ML estimates (not simulated directly).

When AuGa2 on AlGaN2(10-10) is calculated with ML-r2SCAN with HSE06 band edges (remark: this method failed a lab check), the n-type barrier height is 1.8 eV.
We ran ML-r2SCAN with HSE06 band edges on the CuAl₂/ZnTe(110) interface (remark: this method failed a lab check) and found that its n-type barrier height is 1.0 eV.
When the RhGa/BAs(001) interface is calculated with ML-r2SCAN with HSE06 band edges (remark: this method failed a lab check), the n-type barrier height is 1.5 eV.
We ran ML-r2SCAN with HSE06 band edges on the ZrNi₃/InAlAs₂(001) interface (remark: this method failed a lab check) and found that its n-type barrier height is 0.5 eV.
We ran ML-r2SCAN with HSE06 band edges on the Ir/ZnO(000-1) interface (remark: this method failed a lab check) and found that its n-type barrier height is 0.1 eV.
We ran ML-r2SCAN with HSE06 band edges on the CaAg/InGaP₂(001) interface (remark: this method failed a lab check) and found that its n-type barrier height is 0.4 eV.
We ran ML-r2SCAN with HSE06 band edges on Ti3SiC2 on Ge(001) (remark: this method failed a lab check) and found that its n-type barrier height is 0.5 eV.
When the FeB₄/Si(100) interface, with Bi segregated at the interface is calculated with ML-r2SCAN with HSE06 band edges (remark: this method failed a lab check), the n-type barrier height is 0.3 eV.
When the ZrIr₃/4H-SiC(000-1) interface is calculated with ML-r2SCAN with HSE06 band edges (remark: this method failed a lab check), the n-type barrier height is 1.3 eV.
When the Ti₂Ga/ZnO(000-1) interface is calculated with ML-r2SCAN with HSE06 band edges (remark: this method failed a lab check), the n-type barrier height is 0.0 eV.
We ran ML-r2SCAN with HSE06 band edges on LaOs2 on β-Ga2O3(100) (remark: this method failed a lab check) and found that its n-type barrier height is 0.1 eV.
When the Hf₂Au/SiGe(100) interface is calculated with ML-r2SCAN with HSE06 band edges (remark: this method failed a lab check), the n-type barrier height is 0.5 eV.
We ran ML-r2SCAN with HSE06 band edges on Au3In on ZnTe(110) (remark: this method failed a lab check) and found that its n-type barrier height is 1.2 eV.
When the ScRh₃/diamond(110) interface is calculated with ML-r2SCAN with HSE06 band edges (remark: this method failed a lab check), the n-type barrier height is 4.2 eV.
When the Mo₂N/GaN(0001) interface is calculated with ML-r2SCAN with HSE06 band edges (remark: this method failed a lab check), the n-type barrier height is 1.0 eV.
We ran ML-r2SCAN with HSE06 band edges on the ZrSi/O-terminated diamond(110) interface (remark: this method failed a lab check) and found that its n-type barrier height is 3.1 eV.
We ran ML-r2SCAN with HSE06 band edges on Y3Ge5 on AlGaAs2(110) (remark: this method failed a lab check) and found that its n-type barrier height is 0.8 eV.
When the MoP/4H-SiC(000-1) interface is calculated with ML-r2SCAN with HSE06 band edges (remark: this method failed a lab check), the n-type barrier height is 0.9 eV.
We ran ML-r2SCAN with HSE06 band edges on the TiNi₂Ga/β-Ga₂O₃(-201) interface (remark: this method failed a lab check) and found that its n-type barrier height is -0.1 eV.
We ran ML-r2SCAN with HSE06 band edges on the ZrNi₃/SiGe(110) interface (remark: this method failed a lab check) and found that its n-type barrier height is 0.6 eV.
When the Pd₃Sn/CdTe(110) interface is calculated with ML-r2SCAN with HSE06 band edges (remark: this method failed a lab check), the n-type barrier height is 0.2 eV.
When the HfNi₂Si₂/SiGe(110) interface is calculated with ML-r2SCAN with HSE06 band edges (remark: this method failed a lab check), the n-type barrier height is 0.7 eV.
We ran ML-r2SCAN with HSE06 band edges on MoNi3 on AlN(000-1) (remark: this method failed a lab check) and found that its n-type barrier height is 3.1 eV.
When the YGa₆/c-BN(001) interface is calculated with ML-r2SCAN with HSE06 band edges (remark: this method failed a lab check), the n-type barrier height is 3.2 eV.
When the ZrIr₂/GaN(000-1) interface is calculated with ML-r2SCAN with HSE06 band edges (remark: this method failed a lab check), the n-type barrier height is 0.8 eV.
We ran ML-r2SCAN with HSE06 band edges on the VNi₃/Si(111) interface (remark: this method failed a lab check) and found that its n-type barrier height is 0.6 eV.
When the ZrNi₂Si₂/Si(111) interface is calculated with ML-r2SCAN with HSE06 band edges (remark: this method failed a lab check), the n-type barrier height is 0.5 eV.
We ran ML-r2SCAN with HSE06 band edges on the Mo₃Ga/ZnO(000-1) interface (remark: this method failed a lab check) and found that its n-type barrier height is 0.1 eV.
When the Sc₃Si₅/4H-SiC(000-1) interface is calculated with ML-r2SCAN with HSE06 band edges (remark: this method failed a lab check), the n-type barrier height is 1.1 eV.
When the MnCoSi/Si(110) interface is calculated with ML-r2SCAN with HSE06 band edges (remark: this method failed a lab check), the n-type barrier height is 0.4 eV.
We ran ML-r2SCAN with HSE06 band edges on the ScCo/6H-SiC(0001) interface (remark: this method failed a lab check) and found that its n-type barrier height is 1.0 eV.
We ran ML-r2SCAN with HSE06 band edges on the RhGa/GaN(10-10) interface (remark: this method failed a lab check) and found that its n-type barrier height is 1.2 eV.